# Neural-network predictions for real and hypothetical materials (not calculations)

Formula  Space group  Functional  Result
LaAgGa₅  P4/mmm, No. 123  ML-r2SCAN meta-GGA  plasma frequency 5.8 eV
Sr3Zn4Mg2  C2/m  ML-r2SCAN meta-GGA  plasma frequency 4.0 eV
S4Nb2Si3N3  Fmm2  ML-r2SCAN meta-GGA  plasma frequency 2.0 eV
Y₂Rh₃Al  R3̄m, No. 166  ML-r2SCAN+rVV10  plasma frequency 4.1 eV
Sc₅Ti₃N₈  I4/mmm, No. 139  an ML model of the bands' velocities (r2SCAN, with PBEsol's spin-orbit correction)  plasma energy in r2SCAN 4.7 eV
YHfZn₈AgPt₈  Immm, No. 71  ML-r2SCAN meta-GGA  plasma energy in r2SCAN 4.3 eV
Mg₆Sc₂BSb₈S₂₀  C2, No. 5  ML-r2SCAN+rVV10  plasma frequency 1.4 eV
LaY2ScSb4  P2/m  ML-r2SCAN+rVV10  plasma frequency 1.9 eV
Sc3Ti2Zn3  Immm  ML-r2SCAN meta-GGA  plasma frequency 2.6 eV
La2NiO5  Cccm  ML-r2SCAN+U  plasma frequency 1.5 eV
La₅PS₄  I4/mmm, No. 139  ML-r2SCAN+rVV10  plasma frequency 4.8 eV
ScCoCuAl  F-43m  ML-r2SCAN meta-GGA  plasma frequency 3.9 eV
MgAg₂  I4/mmm, No. 139  ML-r2SCAN meta-GGA  plasma frequency 8.6 eV
La₅Cu₃RuPt₂  P2₁/c, No. 14  ML-r2SCAN meta-GGA  plasma frequency 2.3 eV
Si₂Ni₃Ir₆PdRh₂  Cm, No. 8  ML-r2SCAN meta-GGA  plasma frequency 3.2 eV
Ca₃Y₃Zr₄TaV  Pm, No. 6  ML-r2SCAN meta-GGA  plasma frequency 1.7 eV